Task: estimate the ML-r2SCAN meta-GGA result for ErGa3 on a SiGe (110) substrate.
Answer: energy per unit interface area 0.60 J m-2

Task: estimate the ML-r2SCAN meta-GGA result for NiSi on an InAs (110) substrate.
Answer: energy per unit interface area 1.24 J m-2